# Approximate values from a learned model for known or invented materials

Calculations on C(001) (diamond type) covered by AgMg(110) with ML-r²SCAN+rVV10 (remark: this method failed a lab check) yield a work of separation of 2.44 J/m².
Calculations on a ZnSe(110)/FeAs2(010) heterostructure with ML-r²SCAN+rVV10 with HSE06 band edges yield a valence offset (film less substrate) of -0.40 eV.
With an ML model of a dielectric-dependent hybrid + spin-orbit coupling, we obtain for the SrZrxSn1−xO3 (x = 0.75)/LaAlxSc1−xO3 (x = 0.5) heterojunction, coherently strained to (001)-oriented BaSnO3 (remark: this method failed a lab check) an electron barrier from the first layer into the second of 0.37 eV.
With ML-r2SCAN, we obtain for Ir in Ni at 700 K a free energy of segregation to grain boundaries of -0.21 eV.
Calculations on the (001) surface of K2MoO4 (space group Pnma) with ML-r²SCAN+rVV10 yield an ionization potential of 6.02 eV.
With ML-r2SCAN, we obtain for NbNiZn (space group P-3m1) an energy of formation of -0.17 eV per atom.
With ML-HSE06, we obtain for WTiCa2O6 (space group C2/m) (remark: without LO-TO splitting) a top optical phonon of 805 cm⁻¹.
Calculations on the (01-12) surface plane of Sn10Te7Pt8Rh8 (space group P3m1) with ML-r²SCAN+rVV10 yield a work function of 4.69 eV.
Calculations on Mn dissolved in Cu at 450 K with ML-r2SCAN yield a free energy of segregation to grain boundaries of -0.24 eV.
With ML-r²SCAN+U, we obtain for Co2NaF6 (space group P312) a hole mass of 32.1 m_e.
Calculations on a hexagonal NbN(10-11) contact to BP(110) with ML-r²SCAN+rVV10 with HSE06 band edges (remark: this method failed a lab check) yield an electron barrier of 1.29 eV.
Calculations on amorphous SiO2/HfO2 with an oxide layer of 75% Sn and 25% Eu with ML-r2SCAN (remark: a learned potential made the glass; this method failed a lab check; the HfO2 is largely crystalline) yield a threshold shift of -0.118 V.
Calculations on RhMo3Ti4 (space group Pmmm) with ML-r2SCAN yield a bulk modulus of 186 GPa.
Calculations on PaY2Rb2S6 (space group C2/m) with ML-HSE06 yield a predicted band gap of 2.08 eV.
With ML-r2SCAN, we obtain for Zr7In3AgB5Pb (space group I4/mmm) a shear modulus of 71 GPa.
With ML-r²SCAN+U, we obtain for MoTaHfO6 (space group P-1) a mean electron mass of 2.01 electron masses.